Q: What does ML-r2SCAN+rVV10 give for the interface between cerium (111) and dititanium nitride (110) (remark: this method failed a lab check)?
A: The work of separation is 2.91 J m⁻².

Task: estimate the ML-r2SCAN+rVV10 result for the interface between CuZn (110) and copper aluminum oxide (01−12) (remark: this method failed a lab check).
Answer: work of separation 0.98 J m⁻²

Task: estimate the ML-r2SCAN+rVV10 result for the interface between niobium (110) and sodium oxide (111) (remark: this method failed a lab check).
Answer: work of separation 0.53 J m⁻²

Q: What does ML-r2SCAN+rVV10 give for Ni(111) on VB(101) (CrB structure) (remark: this method failed a lab check)?
A: The work of separation is 4.60 J m⁻².